crystal, theory, remark, φBn [eV]
hexagonal AlB2 (0001)/hexagonal InN (10-10), ML-r²SCAN+rVV10 with HSE06 band edges, this method failed a lab check, -0.80
"cubic ScAl3 (111)/tetragonal Ba3SiO5 (110), lattice match 2", ML-r²SCAN+rVV10 with HSE06 band edges, this method failed a lab check, 1.76
hexagonal Dy (10-10)/ferroelectric orthorhombic HfO2 (100), ML-r²SCAN+rVV10 with HSE06 band edges, this method failed a lab check; 4f levels left out, 1.23
CsCl-type TbZn (100)/TiO2 (112) (I4_1/amd), ML-r²SCAN+rVV10 with HSE06 band edges, this method failed a lab check; 4f levels left out, 0.09